# Predictions of a model fitted to DFT for real and hypothetical materials (not calculations)

[ML-r2SCAN+rVV10] RbTmS2(0001) (R-3m) grown on HfO2(100) (Pca21) (remark: this method failed a lab check): work of separation W_sep = 0.22 J m-2
[ML-r2SCAN+rVV10] Cr3C2(001) (Pnma) grown on AlInN2(010) (Pmc21) [wurtzite (10-10)] (remark: this method failed a lab check): work of separation W_sep = 3.10 J m-2
[ML-r2SCAN+rVV10] MgSe2(100) (Pa-3) grown on Cr(100) (Im-3m) (remark: this method failed a lab check): work of separation W_sep = 2.39 J m-2
[ML-r2SCAN+rVV10] F-43m CuI(110) on Pbcm TlF(100) (remark: this method failed a lab check): work of separation W_sep = 0.18 J m-2
[ML-r2SCAN+rVV10] Th2N2Te(101) (I4/mmm) grown on SmSI(0001) (R-3m) (remark: this method failed a lab check): work of separation W_sep = 0.28 J m-2
[ML-r2SCAN+rVV10] P6/mmm ScB2(10-11) on Fm-3m HoS(100) (remark: this method failed a lab check): work of separation W_sep = 1.63 J m-2
[ML-r2SCAN+rVV10] NbN(10-10) (P-6m2) grown on PtF4(100) (Fdd2) (remark: this method failed a lab check): work of separation W_sep = 1.22 J m-2
[ML-r2SCAN+rVV10] NbRu(101) (P4/mmm) grown on Ni3Sn4(001) (C2/m), coincidence cell 2 (remark: this method failed a lab check): work of separation W_sep = 3.17 J m-2
[ML-r2SCAN+rVV10] Nb2C(100) (Pnma) grown on SrSe(100) (Fm-3m) (remark: this method failed a lab check): work of separation W_sep = 1.24 J m-2
[ML-r2SCAN+rVV10] BaF2(110) (Fm-3m) grown on SrIn2O4(100) (Pnma) (remark: this method failed a lab check): work of separation W_sep = 1.06 J m-2
[ML-r2SCAN+rVV10] Co2MnGe(100) (Fm-3m) grown on SnF4(001) (I4/mmm) (remark: this method failed a lab check): work of separation W_sep = 1.01 J m-2
[ML-r2SCAN+rVV10] Au(111) (Fm-3m) grown on AlN(0001)A (P63mc) (remark: this method failed a lab check): work of separation W_sep = 2.04 J m-2